Machine-learning estimates, not calculations

hexagonal GaS(0001)/cubic GeTe(111) junction; estimated r²SCAN+rVV10; work of separation: 0.23 J/m²
orthorhombic Nb2C(100)/fergusonite GdNbO4(110) junction; estimated r²SCAN+rVV10 (remark: this method failed a lab check: work of separation); work of separation: 2.03 J/m²
cubic CoAl(100)/orthorhombic Sr2Ta2O7(010) junction; estimated r²SCAN+rVV10 (remark: this method failed a lab check: work of separation); work of separation: 1.57 J/m²
B2 VTc(110)/orthorhombic Cr3C2(101) junction; estimated r²SCAN+rVV10; work of separation: 5 J/m²
cubic Rb2O(111)/tetragonal SnO2(100) junction; estimated r²SCAN+rVV10; work of separation: 0.71 J/m²
I4/mmm Sr2ZnN2(001) on P-421m BaTe3(001); estimated r²SCAN+rVV10; work of separation: 0.73 J/m²
cubic ScF3(100)/cubic Ge(100) junction; estimated r²SCAN+rVV10; work of separation: 0.95 J/m²
Sr(001)/YTaO4(010) interface; estimated r²SCAN+rVV10 (remark: this method failed a lab check: a work of adhesion's change between two substrates); work of separation: 0.87 J/m²
cubic PtAl(100)/tetragonal FePd(001) junction; estimated r²SCAN+rVV10; work of separation: 3.65 J/m²
orthorhombic AlInN2(110) [wurtzite (10-10)]/cubic BaO(100) junction; estimated r²SCAN+rVV10; work of separation: 1.36 J/m²
hexagonal CdSe(11-20)/trigonal BaMg2As2(0001) junction; estimated r²SCAN+rVV10; work of separation: 0.64 J/m²
hexagonal NbN(10-10)/orthorhombic RuB2(001) junction; estimated r²SCAN+rVV10; work of separation: 2.71 J/m²